Pd3AsTe4 (I-42m) by ML-r²SCAN+rVV10 → elastic tensor component C13 67 GPa
SrCa3(CO3)4 (R32) by ML-DFT (r2SCAN) → elastic tensor component C13 56 GPa
Ar2Cs3Te9Pt6 (R-3m) by ML-DFT (r2SCAN) → elastic tensor component C13 15 GPa
Ag3MoTe2S2 (Cmm2) by ML-DFT (r2SCAN) → elastic tensor component C13 15 GPa
Sr2Ru2Cu (Immm) by ML-DFT (r2SCAN) → elastic tensor component C13 34 GPa
HfP2 (C2/c) by ML-DFT (r2SCAN) → elastic tensor component C13 80 GPa
BaAg2Si2 (I4/mmm) by ML-DFT (r2SCAN) → elastic tensor component C13 53 GPa
Y32Si28Ge3Pt8 (Cmcm) by ML-DFT (r2SCAN) → elastic tensor component C13 58 GPa
Ni2TiSn (P4/mmm) by ML-DFT (r2SCAN) → elastic tensor component C13 133 GPa
Sc4CrP2S (P-3m1) by ML-DFT (r2SCAN) → elastic tensor component C13 54 GPa
Mg4Bi6S13 (Amm2) by ML-DFT (r2SCAN) → elastic tensor component C13 26 GPa
C6H4F2CuN2S (P2_1/m) by ML-r²SCAN+rVV10 → elastic tensor component C13 14 GPa
Mg3Cu (Immm) by ML-DFT (r2SCAN) → elastic tensor component C13 32 GPa
K2BeF4 (P2_1/c) by ML-DFT (r2SCAN) → elastic tensor component C13 24 GPa
Pu2Pd2Y (P4/mbm) by ML-DFT (r2SCAN) → elastic tensor component C13 61 GPa
BaCa2MgAg4 (R-3m) by ML-DFT (r2SCAN) → elastic tensor component C13 22 GPa
MgRu3Ga2 (P4/mmm) by ML-DFT (r2SCAN) → elastic tensor component C13 133 GPa
YTiAu6 (Pmm2) by ML-DFT (r2SCAN) → elastic tensor component C13 104 GPa
Sc3MoB3Ge2 (P-62m) by ML-DFT (r2SCAN) → elastic tensor component C13 90 GPa
Zr24CdIn2Fe12Au9 (P4/mmm) by ML-DFT (r2SCAN) → elastic tensor component C13 98 GPa
SmBiSe3 (P2_1/m) by ML-r²SCAN+rVV10 → elastic tensor component C13 36 GPa
Ba3Pd2In4 (C2/m) by ML-DFT (r2SCAN) → elastic tensor component C13 24 GPa
Au6PtAg2 (Immm) by ML-DFT (r2SCAN) → elastic tensor component C13 131 GPa
Mg3Sc3Al3InSi2Pt (P-1) by ML-DFT (r2SCAN) → elastic tensor component C13 49 GPa
Mn2NiAl3 (P4/mmm) by ML-DFT (r2SCAN) → elastic tensor component C13 88 GPa
Y4In5Zr (P4/mmm) by ML-DFT (r2SCAN) → elastic tensor component C13 52 GPa
C10H8O6Zn (C2/c) by ML-r²SCAN+rVV10 → elastic tensor component C13 16 GPa
Cu5SiSb3 (Pmn21) by ML-DFT (r2SCAN) → elastic tensor component C13 63 GPa
InNi3SnIr5Se10 (R-3m) by ML-r²SCAN+rVV10 → elastic tensor component C13 63 GPa
Cr2NiMoPd2W2 (Pmmm) by ML-DFT (r2SCAN) → elastic tensor component C13 141 GPa
Ba3Tl3Au6Se4S8 (P4/mmm) by ML-r²SCAN+rVV10 → elastic tensor component C13 26 GPa
Sr2ScIr4Ga3 (P-4m2) by ML-DFT (r2SCAN) → elastic tensor component C13 93 GPa